Task: estimate the ML-HSE06 result for Pd_Mg in MgCdZn2Se4 (I-42m) (remark: further charges may be stable).
Answer: (+/0) defect level above the top of the valence band 0.32 eV

Q: What does ML-r2SCAN with HSE06 band edges give for Ge vacancy in Be2Ge (Fm-3m) (remark: further charges may be stable)?
A: The (+/0) defect level above the top of the valence band is 0.31 eV.

Task: estimate the ML-HSE06 result for P_B in lithium orthothioborate (Li3BS3) (Pnma) (remark: further charges may be stable).
Answer: (+/0) defect level above the top of the valence band 1.31 eV

Task: estimate the ML-HSE06 result for N_O in Sr6ZrO8 (Fm-3m) (remark: further charges may be stable).
Answer: (+/0) defect level above the top of the valence band 1.48 eV

Q: What does ML-r2SCAN with HSE06 band edges give for La_Sr in Sr4Nb2O9 (P63/m) (remark: further charges may be stable)?
A: The (+/0) defect level above the top of the valence band is 4.35 eV.

Task: estimate the ML-r2SCAN with HSE06 band edges result for Si on Ga's site in Bi25GaO39 (P1) (remark: further charges may be stable).
Answer: (+/0) defect level above the top of the valence band 3.27 eV

Q: What does ML-DD-RSH-CAM give for Ga_i in Ga6GeAs4Te5 (Imm2) (remark: further charges may be stable)?
A: The (+/0) defect level above the top of the valence band is 0.80 eV.

Task: estimate the ML-HSE06 result for Gd_Zn in ZnGa2GeN4 (I-42m) (remark: further charges may be stable; 4f levels left out).
Answer: (+/0) defect level above the top of the valence band 3.06 eV

Q: What does ML-r2SCAN with HSE06 band edges give for S_i in tin(IV) sulfide (SnS2) (I-42d) (remark: further charges may be stable)?
A: The (+/0) defect level above the top of the valence band is 0.73 eV.

Task: estimate the ML-r2SCAN with HSE06 band edges result for Fe on Cu's site in KCu3O2 (R-3m) (remark: further charges may be stable).
Answer: (+/0) defect level above the top of the valence band 1.17 eV

Task: estimate the ML-DD-RSH-CAM result for N on O's site in Ba2OTe (R-3m) (remark: further charges may be stable).
Answer: (+/0) defect level above the top of the valence band 1.16 eV

Task: estimate the ML-r2SCAN with HSE06 band edges result for C on O's site in SrTeO4 (Pbcn) (remark: further charges may be stable).
Answer: (+/0) defect level above the top of the valence band 3.01 eV

Task: estimate the ML-HSE06 result for Bi_Sr in SrBi2B2O7 (R32) (remark: further charges may be stable).
Answer: (+/0) defect level above the top of the valence band 3.27 eV

Q: What does ML-DD-RSH-CAM give for Sn_In in copper indium disulfide (CuInS2) (P-4m2) (remark: further charges may be stable)?
A: The (+/0) defect level above the top of the valence band is 1.61 eV.

Task: estimate the ML-DD-RSH-CAM result for Sn on As's site in MgSnAs2 (I-42d) (remark: further charges may be stable).
Answer: (+/0) defect level above the top of the valence band 0.36 eV

Q: What does ML-r2SCAN+rVV10 with HSE06 band edges give for Ba_K in beta-potassium bismuth disulfide (remark: further charges may be stable)?
A: The (+/0) defect level above the top of the valence band is 2.12 eV.